Estimates from a network trained on simulations (not first-principles results):

With ML-DFT-r2SCAN, we obtain for Cr2InPd6Ru16Sc (I4/mmm) an elastic anisotropy (universal index) of 0.3.

With ML-DFT-r2SCAN, we obtain for B4Ir2Sn3 (C2/m) an elastic anisotropy (universal index) of 1.6.

With ML-DFT-r2SCAN, we obtain for C11H16O8 (P21) an elastic anisotropy (universal index) of 1.7.

With ML-r2SCAN+U, we obtain for FeIr2O6 (P-31m) an elastic anisotropy (universal index) of 0.7.

With ML-DFT-r2SCAN, we obtain for BaGa2Mn4 (Cmmm) an elastic anisotropy (universal index) of 1.0.

Calculations on NaAg4Ge2P5 (R-3c) with ML-DFT-r2SCAN yield an elastic anisotropy (universal index) of 1.2.

Calculations on MgSr11O16 (C222) with ML-r2SCAN+U yield an elastic anisotropy (universal index) of 0.13.

With ML-DFT-r2SCAN, we obtain for NbPt3W2 (P4/mmm) an elastic anisotropy (universal index) of 0.7.

Calculations on Cu18In3RhY2Zn9 (Amm2) with ML-DFT-r2SCAN yield an elastic anisotropy (universal index) of 0.28.

Calculations on CTc2 (P-31m) with ML-DFT-r2SCAN yield an elastic anisotropy (universal index) of 0.15.

With ML-r2SCAN+rVV10, we obtain for Ag2GeO2Te (Cmc21) an elastic anisotropy (universal index) of 1.4.

With ML-DFT-r2SCAN, we obtain for B8Fe3Mn2Rh (P42/mcm) an elastic anisotropy (universal index) of 0.11.